## ZrFe5B2 (Immm)
ML-r²SCAN results
plasma frequency: 3.84 eV

## La2Zr2InSnMo (P1)
ML-r²SCAN results
plasma frequency: 2.04 eV

## La15Sc5Zn24B16 (P-6m2)
ML-r²SCAN results
plasma frequency: 1.99 eV

## Hf2Sc6TaBiPd5 (Immm)
ML-r2SCAN, from the Fermi surface results
mean plasma energy ħω_p: 2.80 eV

## BaTe4Mo4Pd (P3m1)
ML-r2SCAN+rVV10 results
plasma frequency: 1.40 eV

## YbCoGe (P-1)
ML-r²SCAN results
plasma frequency: 1.52 eV

## Ti9Cr6Ni60Ag5 (P-3m1)
ML-r²SCAN results
plasma frequency: 1.95 eV

## Zn3GaCu8Au (Pccm)
ML-r²SCAN results
plasma frequency: 7.43 eV